Surrogate-model predictions

Within surrogate r2SCAN+rVV10, LaMg2 (110) (Fd-3m) covered by ThNi2 (0001) (P6/mmm) is found to have an ideal work of separation (W_sep) of 3.26 J/m2.

Immm V3B4(001) on Ima2 Sr2In2O5(100) was studied in surrogate r2SCAN+rVV10 (remark: this method failed a lab check: work of separation), where its ideal work of separation (W_sep) equals 2.94 J/m2.

nickel chloride (0001) (R-3m) covered by BaNb4O6 (001) (P4/mmm) was studied in surrogate r2SCAN+rVV10 (remark: this method failed a lab check: work of separation), where its ideal work of separation (W_sep) equals 0.65 J/m2.

Within surrogate r2SCAN+rVV10, Pm-3m Pd3Sn(100) on Pnnm CrB4(101) is found to have an ideal work of separation (W_sep) of 3.8 J/m2.